# Output of a DFT surrogate (not simulated directly)

Task: estimate the ML-DFT-r2SCAN result for MgCu3 (R-3m).
Answer: hydrostatic bulk modulus 112 GPa

Q: What does ML-r2SCAN+rVV10 give for C13H9Li5O5Zn (C2/c)?
A: The hydrostatic bulk modulus is 26 GPa.